Rough figures, taken from calculations and perturbed at random

Q: What does approximate HSE06 give for the O vacancy beside substitutional N on the O sublattice in polar orthorhombic HfO2 (remark: a level of N_O–v_O may be missing)?
A: The transition level above valence band (+1/0) is 4.24 eV.

Task: estimate the approximate HSE06 result for Zn substituting for Al adjacent to the Ge_Al substitutional defect in α-Al2O3.
Answer: +2/+1 charge-state transition energy above the VBM -0.15 eV

Q: What does approximate HSE06 give for a complex of B replacing a Mg atom and Li substituting for Mg in rock-salt MgO (remark: at or just beyond a band edge in HSE06)?
A: The -1/-2 level relative to the VBM is 6.62 eV.

Task: estimate the approximate HSE06 result for C on the N sublattice and the C_B substitutional defect side by side in c-BN (remark: at or just beyond a band edge in HSE06).
Answer: ε(0/-2) referenced to the valence band edge 5.56 eV

Task: estimate the approximate HSE06 result for a F_i interstitial beside a C_Si substitution in α-quartz SiO2 (remark: some electrons of C_Si–F_i(-3) may be the host's own; C_Si–F_i(-3) may not be converged; C_Si–F_i can rearrange into a lower defect).
Answer: transition level above valence band (-2/-3) 7.58 eV

Task: estimate the approximate HSE06 result for the 1NN complex of Mn on the Ga sublattice with one Ge atom in place of a host Ga atom in wurtzite GaN.
Answer: (+2/+1) level measured from the valence band maximum 0.3 eV

Q: What does approximate HSE06 give for a nearest-neighbor pair of a V_N vacancy and substitutional Mg on the Si sublattice in beta-Si3N4 (space group P63/m)?
A: The transition level above valence band (-2/-3) is 5.02 eV.

Task: estimate the approximate HSE06 result for interstitial H and a vacancy left by a missing Ge atom side by side in zinc-blende SiGe (an ordered alloy) (remark: v_Ge–H_i(0) can rearrange into a lower defect; v_Ge–H_i(-1) can rearrange into a lower defect).
Answer: ε(0/-1) above the valence band maximum 0.49 eV

Task: estimate the approximate HSE06 result for a complex of Sc in place of one Al atom and Zr at an Al site in 2H-AlN.
Answer: transition level above valence band (+1/0) 4.45 eV

Q: What does approximate HSE06 give for the F_C-Ge_Si pair in 4H-SiC?
A: The transition level for 0/-1 relative to the VBM is 3.19 eV.

Q: What does approximate HSE06 give for a nearest-neighbor pair of a V_Si vacancy and a B atom occupying a Si site in silicon?
A: The 0/-1 charge-state transition energy above the VBM is 0.92 eV.

Task: estimate the approximate HSE06 result for Si on Ga's site next to a vacancy of Ga in zinc-blende GaAs.
Answer: 0/-1 charge-state transition energy above the VBM -0.05 eV

Task: estimate the approximate HSE06 result for interstitial H beside Hf substituting for Y in bixbyite Y2O3 (remark: at or just beyond a band edge in HSE06).
Answer: -1/-2 level, VBM-referenced 5.86 eV

Q: What does approximate HSE06 give for a vacancy left by a missing N atom next to the Al_Si substitutional defect in orthorhombic Si2N2O (remark: Al_Si–v_N(+2) can rearrange into a lower defect; Al_Si–v_N can rearrange into a lower defect)?
A: The +2/0 level, VBM-referenced is 1 eV.

Q: What does approximate HSE06 give for a complex of P at a site normally held by S and a single S vacancy at nearest-neighbour separation in molybdenite (MoS2) (space group P63/mmc) (remark: P_S–v_S(-2) has its parts in two layers)?
A: The ε(-1/-2) referenced to the valence band edge is 0.66 eV.

Q: What does approximate HSE06 give for Al on Hf's site next to N on O's site in HfZrO4 (space group Pc) (an ordered alloy) (remark: Al_Hf–N_O(+4) has rearranged away from the named sites)?
A: The transition level above valence band (+4/+3) is 2.13 eV.

Q: What does approximate HSE06 give for the La_Zr substitutional defect as a nearest neighbour of La occupying one Zr site in monoclinic ZrO2 (remark: the host may rearrange around La_Zr–La_Zr(0))?
A: The 0/-2 charge-state transition energy above the VBM is 1.24 eV.

Task: estimate the approximate HSE06 result for a single In vacancy next to Sn occupying one In site in bixbyite In2O3 (remark: the host may rearrange around Sn_In–v_In(+1)).
Answer: +1/-2 level, VBM-referenced 2.33 eV

Task: estimate the approximate HSE06 result for Zn on Ga's site next to a vacancy of Ga in crystalline InGaZnO4, with Ga and Zn ordered in rows (remark: the host may rearrange around Zn_Ga–v_Ga(+2); Zn_Ga–v_Ga(+2) has rearranged away from the named sites; Zn_Ga–v_Ga(+1) can rearrange into a lower defect; the host may rearrange around Zn_Ga–v_Ga(+1)).
Answer: ε(+2/+1) above the valence band maximum 0.36 eV

Task: estimate the approximate HSE06 result for a complex of the O vacancy and a vacant O site in cubic Sc2O3 (space group Ia-3).
Answer: ε(+2/+1) referenced to the valence band edge 3.45 eV